# Output of a DFT surrogate for real and hypothetical materials (not first-principles results)

Ti4AuZnN2 (space group P-6m2) was studied in ML-DFT-r2SCAN, where its reflectivity for light of wavelength 650 nm equals 53.6 %.
Within ML-DFT-r2SCAN, CaCu3Li4O12 (space group Im-3, no. 204) is found to have a reflectivity for light of wavelength 650 nm of 31.8 %.